Q: What does ML-HSE06 + spin-orbit coupling give for an InGaAs (37.5% In)/ZnSTe (50% Te) heterostructure, strained to GaAs (001) (remark: this method failed a lab check)?
A: The hole barrier from the first layer into the second is 0.52 eV.

Task: estimate the ML-HSE06 + spin-orbit coupling result for ZnS0.8125Te0.1875/Hg0.4375Mg0.5625S0.1875Se0.8125 on ZnSe(001) (remark: this method failed a lab check).
Answer: hole barrier from the first layer into the second 0.18 eV

Q: What does ML-HSE06 + spin-orbit coupling give for an In0.1875Ga0.8125As0.25Sb0.75/Al0.8125Ga0.1875As0.4375Sb0.5625 heterostructure, strained to In0.25Ga0.75As (001) (remark: this method failed a lab check)?
A: The hole barrier from the first layer into the second is 0.65 eV.

Task: estimate the ML-HSE06 + spin-orbit coupling result for an In0.375Al0.625As0.4375Sb0.5625/InPSb (50% Sb) heterostructure, strained to GaSb (001) (remark: this method failed a lab check).
Answer: hole barrier from the first layer into the second -0.14 eV

Task: estimate the ML-HSE06 + spin-orbit coupling result for In0.1875Ga0.8125Sb/AlP on InP(001) (remark: this method failed a lab check).
Answer: hole barrier from the first layer into the second 1.55 eV

Q: What does ML-HSE06 + spin-orbit coupling give for GaAs0.6875Sb0.3125/Si0.9375Sn0.0625 on Si0.75Ge0.25(110) (remark: this method failed a lab check)?
A: The hole barrier from the first layer into the second is 0.70 eV.

Q: What does ML-HSE06 + spin-orbit coupling give for an InAlP (68.75% In)/InGaP (62.5% In) heterostructure, strained to Si (110) (remark: this method failed a lab check)?
A: The hole barrier from the first layer into the second is -0.12 eV.

Task: estimate the ML-HSE06 + spin-orbit coupling result for an InAlSb (25% In)/AlSb heterostructure, strained to GaSb (110) (remark: this method failed a lab check).
Answer: hole barrier from the first layer into the second 0.22 eV

Q: What does ML-HSE06 + spin-orbit coupling give for an In0.8125Ga0.1875As0.3125P0.6875/AlGaSb (25% Al) heterostructure, strained to InP (001) (remark: this method failed a lab check)?
A: The hole barrier from the first layer into the second is -1.00 eV.

Task: estimate the ML-HSE06 + spin-orbit coupling result for AlAs0.25Sb0.75/Hg0.3125Cd0.6875Se on AlAs0.55Sb0.45(001) (remark: this method failed a lab check).
Answer: hole barrier from the first layer into the second 0.78 eV

Q: What does ML-HSE06 + spin-orbit coupling give for Al0.625Ga0.375As/GaP0.75Sb0.25 on InP(001) (remark: this method failed a lab check)?
A: The hole barrier from the first layer into the second is -0.42 eV.

Q: What does ML-HSE06 + spin-orbit coupling give for a GaN/InAlN (6.25% In) heterostructure, strained to Mg0.375Zn0.625O (10−10) (remark: this method failed a lab check)?
A: The hole barrier from the first layer into the second is 0.56 eV.

Q: What does ML-HSE06 + spin-orbit coupling give for a ZnTe/In0.5Ga0.5As0.9375Sb0.0625 heterostructure, strained to GaSb (001) (remark: this method failed a lab check)?
A: The hole barrier from the first layer into the second is -0.29 eV.

Task: estimate the ML-HSE06 + spin-orbit coupling result for a GaSb/Al0.5Ga0.5As0.5625Sb0.4375 heterostructure, strained to InAs0.8125P0.1875 (110) (remark: this method failed a lab check).
Answer: hole barrier from the first layer into the second 0.50 eV

Q: What does ML-HSE06 + spin-orbit coupling give for In0.5Ga0.5As/ZnS0.25Te0.75 on In0.1875Ga0.8125As(110) (remark: this method failed a lab check)?
A: The hole barrier from the first layer into the second is 0.21 eV.

Q: What does ML-HSE06 + spin-orbit coupling give for MgS/Al0.5Ga0.5As0.4375P0.5625 on GaAs(001) (remark: this method failed a lab check)?
A: The hole barrier from the first layer into the second is -2.16 eV.